To the reader: each result here is what a machine-learned model estimates the named functional would give, not a calculation or measurement. Some random noise has been added.

The ML-predicted HSE06 value of the Eb for neutral pair from neutral constituents (positive if bound) for Br on O's site next to interstitial B in monoclinic HfO2 (P21/c) is about -0.7 eV.
Next is the (Be_Ce–Pt_i) defect complex in fluorite cerium dioxide, where ML-predicted HSE06 puts the binding energy of the complex (neutral defects, positive if bound) at about 5.9 eV.
Modelling Si on Sc's site next to interstitial Sc in cubic Sc2O3 (Ia-3) with ML-predicted HSE06, one finds that the complex binding energy (positive if bound) for neutral pair from neutral constituents is about 0.4 eV.
Using ML-predicted HSE06, we find that the pair binding energy (energy released on pairing) for neutral pair from neutral constituents for a carbon dopant on an oxygen site next to the copper interstitial in θ-aluminium oxide (C2/m) is 3.3 eV.
The predicted complex binding energy for neutral defects (energy cost of separating the pair) for the N-N pair (N_O–N_O) in zinc monoxide, using ML-predicted HSE06, is -0.2 eV.
We report the ML-predicted HSE06 binding energy (isolated defects minus complex) for neutral pair from neutral constituents for Cl on O's site next to interstitial H in cubic Y2O3 (Ia-3) as 0.29 eV.
Note that the ML-predicted HSE06 complex binding energy for neutral defects (positive means attraction) for F on As's site next to interstitial Co in zinc-blende AlAs (F-43m) is 2.6 eV.
Note that the ML-predicted HSE06 binding energy (positive if they attract) (between neutral defects) for the complex formed by a vanadium interstitial defect and carbon incorporated on the oxygen sublattice in cuprite cuprous oxide is about 1.4 eV.
The ML-predicted HSE06 value of the binding energy (neutral pair from neutral constituents, isolated defects minus complex) for the aluminum–oxygen complex (Al_i–O_As) in cubic GaAs is 2.5 eV.
In this work, the binding energy Eb (neutral defects, energy cost of separating the pair) for the B_Ca-Br_F associate in fluorite CaF₂ at the ML-predicted HSE06 level is 0.5 eV.
